Machine-learning estimates, not calculations

| Crystal | Space group | System | Theory | Remark | Result |
|---|---|---|---|---|---|
| bulk 2H-MoS2 | - | Fe at a site normally held by Mo as a nearest neighbour of one Ge atom in place of a host Mo atom | ML-predicted HSE06 | - | binding energy in the neutral charge state -0.08 eV |
| monoclinic HfO2 | - | Be on the Hf site paired with substitutional Li on the Hf sublattice | surrogate HSE06 | shallow levels aren't counted | thermodynamic charge transition level (-3/-5) from the valence band 2.58 eV |
| θ-Al2O3 | - | Fe on Al's site next to interstitial Cl | estimated HSE06 | - | pair binding energy at total charge -1 0.86 eV |
| TiO2 | I41/amd | Mn atom at an interstitial site, q = +1, anatase | surrogate r2SCAN | - | migration barrier 0.96 eV |
| Si | Fd-3m | migration of interstitial Pd, diamond-cubic, charge +2 | estimated r2SCAN | - | diffusion barrier 0.64 eV |
| wurtzite AlN | - | vacancy of Al next to a vacancy of Al | ML-HSE06 | - | binding energy of the complex formed via v_Al(0) + v_Al(0) → v_Al–v_Al(0) 0.84 eV |
| wurtzite GaN | P63mc | Sn in place of one Ga atom beside a La_Ga substitution | surrogate HSE06 | - | fixed-charge binding energy (q = +1) 0 eV |
| 4H-SiC | P63mc | B on C's site next to In on Si's site | ML-HSE06 | - | charge-neutral pair binding energy 1.39 eV |
| baddeleyite (ZrO2) | - | single Be atom replacing Zr adjacent to the W_Zr substitutional defect | surrogate HSE06 | shallow levels aren't counted | +3/+2 charge-state transition energy above the VBM 0.44 eV |
| α-quartz GeO2 | - | S on O's site next to interstitial Cr | ML-HSE06 | - | binding energy when E_F lies at the host's own trapped hole's level -2.2 eV |
| zinc-blende GaAs | - | single N atom replacing As in the first coordination shell of F at a site normally held by As | surrogate HSE06 | - | binding energy (positive if they attract) (between neutral defects) 0.5 eV |
| Ga2O3 | - | C_Ga-V_Ga pair [-2], β-phase | estimated r2SCAN | - | energy barrier for diffusion (excluding formation) 3.03 eV |
| ZnTe | F-43m | Al_Zn-Mn_Zn pair | estimated HSE06 | - | binding energy, neutral complex from neutral partners 1.28 eV |
| tetragonal SrTiO3 | - | As_i^+5 | ML-r2SCAN | - | activation energy for migration 1.81 eV |
| Y2O3 | Ia-3 | migration of interstitial W, bixbyite, charge +1 | ML-predicted HSE06 | - | energy barrier for diffusion (excluding formation) 1.81 eV |
| C | Fd-3m | Co atom at an interstitial site paired with a Cu atom at an interstitial site | ML-predicted HSE06 | - | neutral complex dissociation energy 2.22 eV |
| α-quartz SiO2 | P3221 | substitutional As on the Si sublattice next to interstitial Na | estimated HSE06 | shallow levels aren't counted | thermodynamic +1/0 level above the valence band 3 eV |
| bixbyite In2O3 | - | first-neighbour pair formed by the Cd-on-In substitution and S at a site normally held by O | ML-estimated HSE06 | shallow levels aren't counted | +1/-1 level relative to the VBM 2.02 eV |
| B4 ZnO | - | complex of Nb at a Zn site and Zn on the O site | estimated HSE06 | - | energy lowering upon pairing, Nb_Zn(+3) + Zn_O(+4) → Nb_Zn–Zn_O(+7) -2.84 eV |
| ZB InP | - | Li on the In site beside Ca substituting for In | ML-estimated HSE06 | - | complex binding energy, Ca_In(-1) + Li_In(-2) → Ca_In–Li_In(-3) -0.57 eV |
| HfZrO4 | Pc | Be_Hf-Hf_Zr complex, an ordered alloy | surrogate HSE06 | shallow levels aren't counted | -1/-2 ionization level above the VBM 1.34 eV |
| TaC | Fm-3m | vacancy-mediated Br_C (V_C partner), rock-salt | ML-estimated r2SCAN | - | activation energy for migration 3.42 eV |